Calculated results with some random noise added

compound & symmetry & system & functional & remark & result \\
\hline
wurtzite AlN & - & Ge(Al)-Ca(Al) & approximate HSE06 & - & E_b for Ca(Al)^{-} + Ge(Al)^{-} -> (Ca(Al)-Ge(Al))^{2-} (positive if bound) -0.29 eV \\
monoclinic HfO2 & #14 & Zr(Hf)-La(Hf) & approximate HSE06 & - & E_b for La(Hf)^{-} + Zr(Hf)^{0} -> (La(Hf)-Zr(Hf))^{-} (positive if bound) 0.24 eV \\
monoclinic Ga2O3 & - & V(O)-N(O) & approximate HSE06 & - & E_b for N(O)^{0} + V(O)^{2+} -> (N(O)-V(O))^{2+} (positive if bound) 0.03 eV \\
alpha-Al2O3 & - & V(O)-Ga(Al) & approximate HSE06 & - & E_b for Ga(Al)^{0} + V(O)^{0} -> (Ga(Al)-V(O))^{0} (positive if bound) 1.1 eV \\
2H-WSe2 & P63/mmc & Re on W's site next to a vacancy of Se & approximate HSE06 & the donor level of Re_W is probably too deep & E_b for n-type limit, E_F = E_c (positive if bound) 0.91 eV \\
wurtzite GaN & - & Zn(Ga)-C(N) & approximate HSE06 & - & E_b for neutral pair from neutral constituents (positive if bound) 1.17 eV \\
ZrSiO4 & I41/amd & La on Zr's site next to a vacancy of O & approximate HSE06 & - & E_b for neutral pair from neutral constituents (positive if bound) 3.38 eV \\
diamond-cubic Ge & #227 & As(Ge)-As(Ge) & approximate HSE06 & - & E_b for As(Ge)^{+} + As(Ge)^{+} -> (As(Ge)-As(Ge))^{2+} (positive if bound) -0.89 eV \\
zinc-blende InP & #216 & O(P)-N(P) & approximate HSE06 & - & E_b for N(P)^{0} + O(P)^{0} + e⁻ -> (N(P)-O(P))^{-} (positive if bound) 0.49 eV \\
ordered Hf0.5Zr0.5O2 & #7 & Y(Zr)-C(O), an ordered alloy & approximate HSE06 & - & E_b for C(O)^{0} + Y(Zr)^{-} -> (C(O)-Y(Zr))^{-} (positive if bound) 0.02 eV \\
tetragonal SrTiO3 & I4/mcm & F on O's site next to Nb on Ti's site & approximate HSE06 & sensitive to the host's soft mode; the perfect host can distort, which the reference lacks & E_b for neutral pair from neutral constituents (positive if bound) -1.04 eV \\
rock-salt MgO & - & H(i)-Na(Mg) & approximate HSE06 & - & E_b for neutral pair from neutral constituents (positive if bound) 5.95 eV \\
h-BN & - & H(i)-Si(B) & approximate HSE06 & - & E_b for p-type limit, E_F = E_v (positive if bound) -0.61 eV \\
hexagonal La2O3 & P-3m1 & Al on La's site next to Al on La's site & approximate HSE06 & some electrons of Al_La–Al_La(-2) may be the host's own & E_b for Al(La)^{-} + Al(La)^{-} -> (Al(La)-Al(La))^{2-} (positive if bound) 0.18 eV \\
diamond cubic Si & #227 & F(i)-Te(Si) & approximate HSE06 & - & E_b for n-type limit, E_F = E_c (positive if bound) 1.22 eV \\
zinc-blende SiGe & F-43m & C on Si's site next to C on Si's site, an ordered alloy & approximate HSE06 & C_Si–C_Si can rearrange into a lower defect; C_Si(0) can rearrange into a lower defect & E_b for neutral pair from neutral constituents (positive if bound) -0.8 eV \\